Approximate values from a learned model (not simulated directly).

C1 Mg3 Ti2 (P63/mmc) / ML-r2SCAN meta-GGA / E_form: -0.25 eV per atom
Mn3 Nb2 V1 (P63/mmc) / ML-r2SCAN meta-GGA / E_form: -0.06 eV per atom
Ba3Y3ScTe8 (R-3m) / ML-r2SCAN+rVV10 / plasma energy ħω_p: 2.70 eV
a-SiO2/a-HfO2 heterostructure with a ternary oxide interlayer of 75 cation% Sn and 25 cation% In / ML-r2SCAN meta-GGA (remark: a learned potential made the glass; this method failed a lab check; the HfO2 is largely crystalline) / ΔVt: -0.043 V
Pt1 Sn2 (P-3m1), Vac(Sn)^{×}, μ_Sn at the Sn-rich limit / ML-r2SCAN meta-GGA / defect formation energy: 0.66 eV
B1 C3 Sc3 (P63/mmc) / ML-r2SCAN, without spin-orbit coupling, over all directions / average electron effective mass: 0.60 m0
InxAl1−xAs (x = 0.8125)/InxAl1−xAs (x = 0.25) grown on In0.625Al0.375As(001) / ML-HSE06+SOC (remark: this method failed a lab check) / conduction band lineup (In0.25Al0.75As measured from In0.8125Al0.1875As): 0.73 eV
NiSn2P2Au2 (P21) / ML-r2SCAN meta-GGA / plasma energy ħω_p: 3.56 eV
La1 Rh4 Sn6 (I-42m) / ML-r2SCAN meta-GGA / plasma energy ħω_p: 2.82 eV
akdalaite (Al5O7(OH)) / ML-HSE06 hybrid DFT / ion-clamped dielectric constant: 2.91
Re1 W2 (10-10) surface (P63/mmc) / ML-r2SCAN meta-GGA / vacuum work function: 4.72 eV
KxAg1−xNbO3 (x = 0.5)/BiAlxGa1−xO3 (x = 0.5) grown on SrTiO3(001) / an ML model of a dielectric-dependent hybrid+SOC (remark: this method failed a lab check) / valence band lineup (K0.5Ag0.5NbO3 measured from BiAl0.5Ga0.5O3): -0.22 eV
Ho15 La4 S6 Sn5 (P4) / ML-optB86b-vdW / E_form: -1.25 eV per atom
PbHfxTi1−xO3 (x = 0.75)/AgNbO3 grown on SrHf0.25Ti0.75O3(001) / an ML model of a dielectric-dependent hybrid+SOC (remark: this method failed a lab check) / valence band lineup (PbHf0.75Ti0.25O3 measured from AgNbO3): 0.12 eV
amorphous Ga6Te80Se14 / ML-r2SCAN+rVV10 (remark: a learned potential made the glass) / modulus of elasticity in tension: 19.3 GPa
PbSnxTi1−xO3 (x = 0.75)/BiScO3 grown on SrTiO3(001) / an ML model of a dielectric-dependent hybrid+SOC (remark: this method failed a lab check) / conduction band lineup (BiScO3 measured from PbSn0.75Ti0.25O3): 0.44 eV